Predictions of a model fitted to DFT for materials that may not exist (not calculations).

V₄InC₂S in P-6m2, No. 187 | ML-r²SCAN | C44 120.9 GPa
SrC₂Mn₂O₇ in P2/m, No. 10 | ML-r2SCAN+U | electron DOS effective mass 1.24 m_e
P63/mmc ScTe(10-11) on Pa-3 MgTe2(110) | ML-r2SCAN+rVV10 | smallest cross-interface atomic separation 2.80 angstrom
Sc₂MgCo₂ in Immm, No. 71 | ML-r²SCAN | site magnetic moment (max.) 1.22 Bohr magnetons
BaCaCoMoO6 in P-1 | ML-r2SCAN+U | largest on-site spin moment (sphere-integrated) 2.64 Bohr magnetons
Hf₁₀Sb₃Te₃Se₂ in Imm2, No. 44 | ML-r²SCAN | DOS at the Fermi level 0.403 per eV per atom
Zr₃In₄Ga₄Pd₄Rh in P4, No. 75 | ML-r²SCAN | C12 93 GPa
CaBaF₄ in I4/mcm, No. 140, (001) face | ML-r²SCAN | estimated E_gap at the surface 6.57 eV
BaY2GeN4 in P-1 | ML-r2SCAN shifted to the HSE06 gap | Δn at 589 nm 0.083
H₁₆C₁₄N₇O₈ in P2₁, No. 4 | ML-r2SCAN shifted to the HSE06 gap | Δn at 589 nm 0.33
KC in P2₁2₁2₁, No. 19 | ML-r2SCAN+rVV10 | effective mass of electrons along the crystallographic c axis 2.78 m_e
Ti₂Fe₄Al₃ in P-3m1, No. 164 | ML-r²SCAN | colour parameter L* 77.7
La₂SnAt₂ in R-3m, No. 166 | ML-r2SCAN shifted to the HSE06 gap+SOC | refractive index for 589 nm light polarised normal to the c axis 2.17
SrCdIr₂N₂ in P-4m2, No. 115 | ML-r²SCAN | speed of longitudinal sound waves 4.65 km s⁻¹
Y₃AlBr₃ in Pm-3m, No. 221 | ML-r2SCAN+rVV10 | bulk resistivity × electron mean free path 35.0 ×10⁻¹⁶ Ω m²
fluor-topaz (Al₂SiO₄F₂) | ML-r²SCAN | polaronic electron mass 0.67 m_e